Surrogate-model predictions

Within ML-r2SCAN+rVV10, the cubic LuIr2(100)/tetragonal CaGeN2(001) interface (remark: this method failed a lab check: work of separation) is found to have a work of separation per unit area of 3.2 J m-2.
C2/c Pd5B2(100) on Im-3m Nb(100) was studied in ML-r2SCAN+rVV10, where its work of separation per unit area equals 4.1 J m-2.
the cubic V3Sb(110)/cubic C(110) interface was studied in ML-r2SCAN+rVV10 (remark: this method failed a lab check: work of separation), where its work of separation per unit area equals 6 J m-2.
the hexagonal Ti3AlC2(0001)/hexagonal Nb2GaC(0001) interface was studied in ML-r2SCAN+rVV10, where its work of separation per unit area equals 5 J m-2.